At the ML-r²SCAN level, Fr2Tl2InSi2Au (Cmcm) shows a formation energy from the elements of -0.16 eV/atom.